# Predictions of a model fitted to DFT

Ti₄Pt₃Be₅ (space group Amm2), (110) face; an ML model of the study of adsorption in HSE06+D4 (starting from r2SCAN's structures); adsorption energy of H by HSE06+D4 -1.25 eV
TcCoGe₄ (space group I4/mcm), Tc_Ge + Ge_Tc antisite pair, charge: 0; ML-r²SCAN; energy to exchange two nearby atoms 2.49 eV